Estimates from a network trained on simulations for materials that may not exist (not calculations):

ML-r2SCAN+rVV10 run on Ge5H4O3N2 (space group Pna21) finished: electron effective mass = 1.22 m_e
an ML model of a dielectric-dependent hybrid + spin-orbit coupling run on β-(Al₀.₂₅Ga₀.₇₅)₂O₃–β-(Al₀.₆₂₅Ga₀.₃₇₅)₂O₃ heterointerface, pseudomorphic on β-Al₀.₅In₀.₂₅Ga₁.₂₅O₃(001) (remark: this method failed a lab check) finished: conduction band lineup (β-Al₁.₂₅Ga₀.₇₅O₃ measured from β-Al₀.₅Ga₁.₅O₃) = 0.71 eV
ML-hybrid DFT (HSE06) run on Sc₂Se₂BrI (space group Pmm2) finished: predicted band gap = 2.31 eV
ML-DFT (r2SCAN) run on amorphous Ti₀.₈₉Bi₀.₁₁Ox (remark: a learned potential made the glass) finished: low-frequency dielectric constant = 33.2
ML-r2SCAN with HSE06 band edges run on La₂Sc₃Al₁₅As₂₀ (space group P3), Fe_Al defect (remark: further charges may be stable) finished: acceptor ionization energy (0/-) = 0.60 eV
ML-HSE06 + spin-orbit coupling run on InGaAs (In content 12.5%)–InGaAs (In content 56.25%) heterointerface, pseudomorphic on InP(001) (remark: this method failed a lab check) finished: valence band lineup (In₀.₁₂₅Ga₀.₈₇₅As measured from In₀.₅₆₂₅Ga₀.₄₃₇₅As) = 0.12 eV
ML-r2SCAN+U run on ScO₂H (space group I4₁22) finished: G = 53 GPa
ML-r2SCAN+rVV10 run on amorphous Sc95Si5 oxide (remark: a learned potential made the glass) finished: elastic modulus = 135 GPa
ML-DFT (r2SCAN) run on SrNiRhAg₂ (space group P4/nmm), neutral v_Ag defect, in the silver-rich limit finished: E_f = 0.65 eV
ML-r2SCAN, quasi-harmonic to first order run on CaPtH₆ (space group F4̄3m) finished: r2SCAN-calculated average linear thermal expansivity at T = 300 K = 21.2 ppm/K
ML-r2SCAN+U+rVV10 run on Cs₂GeCl₄ (space group I4/mmm) finished: G = 9.3 GPa
ML-DFT-PBEsol run on Sc2AuAl3 (space group R-3m), (0001) surface finished: electron work function = 3.46 eV